Values estimated by a neural network for real and hypothetical materials.

Calculations on ZnGeF4 (Cc) with ML-r²SCAN yield a hole mass of 3.6 m_e.
With ML-HSE, we obtain for CaAl2O4 (Cccm) an estimated band gap of 6.48 eV.
With ML-r2SCAN+rVV10 with HSE06 band edges, we obtain for the hexagonal LaGa2 (10-12)/cubic BaZrO3 (100) interface (remark: this method failed a lab check) an electron barrier of 0.57 eV.
With ML-r2SCAN with HSE06 band edges, we obtain for Cl on S's site in Ca2P2S6 (P21/c) (remark: further charges may be stable) a transition level above valence band (+1/0) of 2.11 eV.
Calculations on ZrVSb (Pnma) with ML-r²SCAN yield a shear modulus of 64 GPa.
Calculations on the (010) face of KCu5Al3 (Cmcm) with ML-GGA-PBEsol yield a work function of 2.96 eV.
With ML-r2SCAN+rVV10, we obtain for monolayer α-In2Se3 (tetrahedral In down) on PdBi2 a unrelaxed work of separation of 0.32 J/m².
With ML-HSE06 + spin-orbit coupling, we obtain for Al0.6875Ga0.3125Sb/InAs0.9375Sb0.0625 on InAs0.625Sb0.375(001) (remark: this method failed a lab check) a hole barrier from the first layer into the second of 0.16 eV.
Calculations on ThRhAl3 (I4mm) with ML-PBEsol + spin-orbit coupling yield a phonon-limited resistivity at 300 K of 25.9 μΩ cm.
Calculations on a-Ba–Zr–Si–O (26.1 at.% Ba, 8.8 at.% Zr, 7.1 at.% Si and 58 at.% O) with ML-r2SCAN+rVV10 (remark: a learned potential made the glass) yield a density of 5.09 g/cm³.
With ML-HSE, we obtain for a Mg-on-Al antisite (MgAl) in AgMg2AlSe4 (Cm) (remark: further charges may be stable) a transition level above valence band (0/-1) of 0.27 eV.
With ML-r2SCAN+rVV10, we obtain for Cs2RbInTe2Se2 (C2/c) an estimated band gap of 1.58 eV.
Calculations on Zn3Au2Ge (P4/mmm) with ML-HSE yield an estimated band gap of 0.00 eV.
With an ML model of the study of adsorption in HSE06 (starting from r2SCAN's structures), we obtain for the (010) face of CMo (Cmmm) an adsorption energy of CO by HSE06 of -1.54 eV.
With ML-r2SCAN+rVV10, we obtain for rhombohedral MoS2 (0001) with a monoclinic Nb2Se (001) overlayer (remark: this method failed a lab check) a work of separation of 0.59 J/m².
Calculations on NaTaO3/PbSnO3 on SrSnO3(001) with an ML model of a dielectric-dependent hybrid + spin-orbit coupling (remark: this method failed a lab check) yield a hole barrier from the first layer into the second of -0.58 eV.
Calculations on a-GeAsTeSe (atomic ratio Ge:As:Te:Se = 19:11:42:28) with ML-r2SCAN+rVV10 (remark: a learned potential made the glass) yield a density of 4.94 g/cm³.
With ML-r2SCAN+rVV10, we obtain for RbNaAl2Cl8 (R-3) a mean electron mass of 0.45 m_e.
With ML-r²SCAN, we obtain for La5GdZr4 (P2/c) a bulk modulus of 37.6 GPa.
Calculations on Ca2Pd4CuGe3 (P-4m2) with ML-r²SCAN yield a plasma frequency of 4.80 eV.
Calculations on SrBiPO (P63mc) with ML-r²SCAN yield a hole mass of 0.53 m_e.
With ML-HSE, we obtain for LiBiO2 (P41212) an energy of formation of -1.44 eV/atom.
With ML-r2SCAN+rVV10, we obtain for the (100) face of TiRu2P3 (C2/m) a work function of 4.94 eV.
With ML-r2SCAN+rVV10 with HSE06 band edges, we obtain for P63/mmc WS2(0001) on C2/m HgCdO2(100) a valence offset (film less substrate) of 0.79 eV.
With ML-HSE06 + spin-orbit coupling, we obtain for the Zn0.5Cd0.5Se/In0.4375Al0.25Ga0.3125As0.4375Sb0.5625 heterojunction, strained to GaAs (001) (remark: this method failed a lab check) a hole barrier from the first layer into the second of -1.49 eV.
With ML-r2SCAN+rVV10, we obtain for monolayer arsenene on Nb(110) a unrelaxed work of separation of 2.81 J/m².
With ML-r2SCAN+rVV10, we obtain for Sc3SbO (Pnma) an estimated band gap of 0.00 eV.
Calculations on ScVGaMo (F-43m) with ML-r²SCAN yield an energy of formation of -0.18 eV/atom.
Calculations on the NiAl (110)/1L-GaTe contact with ML-r2SCAN+rVV10 with HSE06 band edges (remark: this method failed a lab check) yield an electron barrier of 0.57 eV.
With ML-HSE06, on the structure from r2SCAN+rVV10, we obtain for GeSe (Pnma) an electronic permittivity in HSE06 of 12.0.
With ML-HSE, we obtain for Mg3(BO3)P (P63/mmc) an estimated band gap of 3.57 eV.
With ML-r²SCAN, we obtain for Na2Zn3(P2O7)2 (P-1) a static permittivity of 7.2.